Estimated by a model fitted to DFT

A N–Br defect pair (N<sub>C</sub>–Br<sub>Si</sub>) in beta-CSi was studied in estimated DFT-HSE06, where its E<sub>bind</sub> (Fermi energy at the conduction band edge, isolated defects minus complex) equals 1.43 eV.
A S–Ni defect pair (S<sub>O</sub>–Ni<sub>Hf</sub>) in baddeleyite-type HfO<sub>2</sub> was studied in ML-predicted DFT-HSE06, where its E<sub>bind</sub> (Ni<sub>Hf</sub>[0] + S<sub>O</sub>[2+] -> (Ni<sub>Hf</sub>-S<sub>O</sub>)[2+], isolated defects minus complex) equals 3.96 eV.